Values estimated by a neural network for possibly hypothetical materials (not simulated directly).

BaTi14Zn11Si28Rh [#63], (131) face | ML-DFT-r2SCAN | work function: 4.22 eV
amorphous Zn45Sn21Zr20In14 oxide | ML-r2SCAN+rVV10 (remark: a learned potential made the glass) | formation energy: -2.13 eV/atom
CsBe4(BO3)3 [#62], Cs_B | ML-DD-RSH-CAM (remark: further charges may be stable) | transition level above valence band (0/-1): 4.58 eV
PdS2 [#15], (100) face | ML-RPBE | adsorption energy of H by RPBE: 0.14 eV
amorphous SiO2/HfO2 gate stack with 50% Ce–50% Sr oxide dipole layer | ML-DFT-r2SCAN (remark: a learned potential made the glass; this method failed a lab check; the HfO2 is largely crystalline) | threshold shift: -0.732 V
tetragonal SnO(001)/orthorhombic MgB4(101) heterojunction, coincidence cell 2 | ML-r2SCAN+rVV10 with HSE06 band edges | valence offset (film less substrate): -0.54 eV
HfZn2 contact to AlSb(110) | ML-DFT-r2SCAN | interface energy: 0.78 J/m²
FeHf2Ba4 [#12], Fe and Hf on each other's sites, charge: 0 | ML-DFT-r2SCAN | energy to exchange two nearby atoms: 1.56 eV
LaWO4Br [#12] | ML-r2SCAN+U | bulk modulus: 60 GPa
high-temperature BaSiO3(001)/cubic ZnSe(110) | ML-r2SCAN+rVV10 (remark: this method failed a lab check) | work of separation: 0.56 J/m²
Fe3Ni7 [C2/m], (201) surface | ML-DFT-r2SCAN | work function: 4.63 eV
NaTh2(PO4)3 [#9], neutral V_O, μ_O at the O-rich limit | ML-DFT-r2SCAN | defect formation energy: 4.69 eV